Estimated by a model fitted to DFT

crystal & space group & case & theory & remark & result \\
\hline
sapphire (alumina) & - & B$_{Al}$–Li$_{i}$ pair & ML-estimated DFT-HSE06 & shallow levels aren't counted & transition level ε(+2/+1) measured from the VBM 0.5 eV \\
zinc blende SiGe & - & O$_{Si}$–V$_{Ge}$ pair, long-range-ordered alloy & ML-DFT-HSE06 & shallow levels aren't counted & transition level ε(0/−1) measured from the VBM 0.6 eV \\
monoclinic HfO2 & P21/c & Mn on Hf's site next to interstitial Li & surrogate DFT-HSE06 & shallow levels aren't counted & transition level ε(+1/0) measured from the VBM 1.47 eV \\
monoclinic ZrO2 & P21/c & La on Zr's site next to P on O's site & ML-predicted DFT-HSE06 & shallow levels aren't counted & transition level ε(0/−2) measured from the VBM 2.91 eV \\
molybdenite (molybdenum disulfide) & #194 & V$_{S}$–Cl$_{i}$ pair & surrogate DFT-HSE06 & shallow levels aren't counted & transition level ε(0/−1) measured from the VBM 0.86 eV \\
aluminum nitride (AlN) & - & Fe$_{Al}$–N$_{i}$ pair & ML-estimated DFT-HSE06 & shallow levels aren't counted & transition level ε(0/−1) measured from the VBM 2.89 eV \\
fluorite calcium fluoride & - & Be$_{i}$–Be$_{i}$ pair & ML-DFT-HSE06 & shallow levels aren't counted & transition level ε(+2/0) measured from the VBM 7.16 eV \\
cubic yttrium sesquioxide & Ia-3 & Si dopant on an O site complexed with a Mn dopant on an Y site & ML-predicted DFT-HSE06 & shallow levels aren't counted & transition level ε(+6/+5) measured from the VBM 1.3 eV \\